ML-HSE06 hybrid DFT gives TlInAs$_{2}$O$_{7}$ (space group P$\bar{1}$) an estimated energy band gap of 4.6 eV.

ML-QSGW gives Mg$_{2}$In$_{2}$Se$_{4}$S (space group P$\bar{3}$m1) an estimated energy band gap of 2.4 eV.

ML-HSE06 hybrid DFT gives Rb2RhCl4F2 (space group C2/m) an estimated energy band gap of 1.6 eV.

ML-HSE06 hybrid DFT gives Ra$_{2}$HfMoO$_{6}$ (space group Fm$\bar{3}$m) an estimated energy band gap of 1.1 eV.